Machine-learning estimates, not calculations

Calculations on Na(110) deposited on VN(001) with surrogate r2SCAN+rVV10 (remark: this method has passed no lab check, and failed one on pairs that react) yield an interfacial cleavage energy of 0.91 J m⁻².

With surrogate r2SCAN+rVV10, we obtain for NiS(11-20)/TaRu(101) a work of separation (WoS) of 3.18 J m⁻².